* orthorhombic SrRbF₃ (Pnma, no. 62), F vacancy defect: ML-r²SCAN with HSE06 band edges (remark: further charges may be stable) (1+/0) thermodynamic transition level above the valence band edge 6.7 eV
* tetragonal InCuGeSe₄ (I-4, no. 82), Sb on the Ge site: ML-HSE06 (remark: further charges may be stable) (1+/0) thermodynamic transition level above the valence band edge 0.9 eV
* monoclinic NbLuO₄ (C2/c, no. 15), native O interstitial: ML-r²SCAN with HSE06 band edges (remark: further charges may be stable) (1+/0) thermodynamic transition level above the valence band edge 0.9 eV
* tetragonal MgCaSbCl (P4/nmm, no. 129), Cl vacancy defect: ML-HSE06 (remark: further charges may be stable) (1+/0) thermodynamic transition level above the valence band edge 1.3 eV